Machine-learning estimates, not calculations

Crystal	Space group	System	Functional	Migration barrier [eV]
SiC	F-43m	Li migration by the vacancy mechanism, 3C, on Si's site, paired with a vacancy of Si, charge +1	estimated r2SCAN	4.46
YF3	Pnma	migration of interstitial Ca, orthorhombic, charge +2	ML-predicted r2SCAN	1.58